ML estimates for materials that may not exist (not first-principles results):

| Compound | Space group | System | Method | Remark | Result |
|---|---|---|---|---|---|
| bcc Mo | - | dilute Mn impurity | ML-DFT (r2SCAN) | - | impurity solution energy relative to its pure element 0.24 eV |
| Y3Mg6Co6As3O20 | Cm | - | ML-DFT (r2SCAN) | - | modulus of elasticity in shear 60 GPa |
| spinel ZnSc2Se4(111) surface | - | from the bulk band edges | ML-DFT (r2SCAN) | - | valence band maximum below the vacuum level 4.83 eV |
| Sc4PdAl | Ibca | - | ML-DFT (r2SCAN) | - | plasma frequency ωp 2.02 eV |
| V6RhPd | Pm-3 | (210) surface | an ML model of the study of adsorption in HSE06 (starting from r2SCAN's structures) | - | energy of adsorption of NH3 from the Heyd–Scuseria–Ernzerhof (HSE06) functional -1.28 eV |
| Fd-3m MgAl2O4(110) on P41212 TeO2(101) | - | - | ML-r2SCAN+rVV10 | this method failed a lab check | ideal work of separation 1.36 J m-2 |
| Hg(TeO3)F | P212121 | - | ML-hybrid DFT (HSE06) | - | static εr 14.0 |
| Ge0.78125Si0.21875/Ge0.4375Si0.5625, coherently strained to (110)-oriented GaAs | - | - | ML-HSE06+SOC | this method failed a lab check | valence band discontinuity ΔEv (positive if higher in Si0.21875Ge0.78125) 0.21 eV |
| MgBi on amorphous Al2O3 | - | - | ML-DFT (r2SCAN) | a learned potential made the glass; this method failed a lab check | EWF 3.57 eV |
| Ga15In16Si2As31(11-23) surface | R3m | - | ML-DFT (r2SCAN) | - | surface energy per unit area 0.76 J m-2 |
| Ca6In2N(331) surface | Fm-3m | - | ML-DFT-PBEsol | - | electron work function 3.06 eV |
| BiCuW2O8 | P-1 | H in an interstitial position, under the most favorable growth conditions for the defect | ML-r2SCAN with HSE06 band edges | further charges may be stable | formation energy (EF = Eg/2) 1.01 eV |